Estimates for ideal, clean interfaces

Pm-3m FeCo(110)/I4/mmm OsAl2(110) by surrogate r2SCAN+rVV10 (remark: this method failed a lab check: work of separation) → work of separation 3.9 J/m²